Estimates, from a fitted model

# ML-estimated band gap E_g [eV]; ML-estimated formation enthalpy per atom [eV per atom]
Gd$_2$K$_2$Sb$_2$S$_9$: 1.97, -1.22
Ba$_2$Bi$_{1.73}$As$_{0.27}$Se$_5$: 0.96, -1.19
orthorhombic Ba$_2$Si$_{0.95}$Ge$_{0.05}$S$_4$ (space group #62): 3.79, -1.90
Lu$_{0.6}$Ho$_{0.4}$VO$_4$: 3.66, -3.15
Hg4P2I3: 1.76, -0.21
Sn$_{0.98}$Ge$_{0.02}$Te: 0.22, -0.31
DyInO$_2$S: 3.11, -2.61
ZnEu$_2$Se$_4$: 1.46, -1.64
Al$_2$Co$_{2.85}$Cu$_{0.15}$Si$_3$O$_{12}$: 3.61, -2.69
As$_{0.09}$P$_{0.91}$: 0.44, -0.04
Ca$_{3.5}$Tm$_{0.5}$Bi$_3$: 0.35, -0.98
Cs$_{0.8}$Rb$_{0.2}$Tl$_{0.84}$Cl$_3$: 2.64, -1.51
Ni$_2$SbH$_4$F$_{13}$: 4.84, -2.07
Co0.05Ni0.95Ga2S4: 1.52, -0.84
Ge$_{0.5}$Te$_{0.2}$Pb$_{0.8}$Se$_{0.5}$: 0.53, -0.28
CaLi$_2$As$_4$O$_{12}$: 5.11, -1.92
Ca3Tb3Cr3Mo2O16: 1.34, -2.97
DyBi$_2$S$_4$: 1.07, -0.98
Cs2PdI0.12Br5.88: 1.59, -1.18
LiCdTe14: 0.57, -0.15
NaAg5Se3: 0.76, -0.32
GaSb$_{0.92}$As$_{0.08}$: 0.66, -0.23
CsMgF3: 10.45, -3.56
Co$_{0.75}$Rh$_{0.25}$As$_2$: 0.49, -0.35